Estimates, from a fitted model

Columns: ML-estimated energy gap [electron volts]; ML-estimated enthalpy of formation ΔH_f [eV atom⁻¹]; ML-estimated volume per atom [Å^3]
CsGa2AgS4 = 2.82 -1.0 26.0
Rb2TeINF2 [I-4] = 2.73 -1.6 28.1
CuAgS4 = 1.32 -0.13 18.37
Ag2Zn0.2Mg0.8GeS4 = 2.64 -0.63 21.9
KSbTe2 = 0.50 -0.56 35.5
FeTe0.92O0.08 = 0.52 -0.19 21.2
Ba0.3Sr0.7S = 4.02 -2.4 28.8
Mn0.32Zn0.68GeP2 = 1.26 -0.25 19.65
ErMnSb2PdPt = 0.30 -0.8 20.9
Li0.8Ag0.2GaO2 = 3.80 -2.1 11.23
K2Sn(PS3)2 = 2.62 -0.78 25.9
Ca2NbRhO6 = 1.87 -2.7 11.63
Y4Si2Se7S3 = 2.09 -1.6 23.3
MnBiS2F = 1.48 -1.2 19.53
AgBiP1.94Y0.06Se6 = 1.40 -0.24 25.5
CsI0.8O0.2 = 3.08 -1.7 45.8
Cd0.65Zn0.35Te = 1.77 -0.53 31.4
Te0.42Pt0.58Se2 = 0.76 -0.26 23.0
SrCu0.94Ag0.06SF = 3.04 -2.3 17.06
MgBi4O8 = 2.33 -1.4 14.71
Sm(AgS)3 = 1.77 -0.9 21.3
SnMg6Te10 = 1.04 -0.75 31.2
NaMnSi1.9Ge0.1O6 = 2.43 -2.7 10.66
TiAg2F6 = 3.64 -2.5 13.84